Neural-network predictions for possibly hypothetical materials (not simulated directly)

compound & space group & theory & estimated smallest valence-to-conduction band separation at the same k-point [eV] \\
\hline
PbSn2CaC4O12 & P1 & ML-r²SCAN+U & 3.68 \\
YLaRb2Te4 & P2/m & ML-r²SCAN+rVV10 & 1.87 \\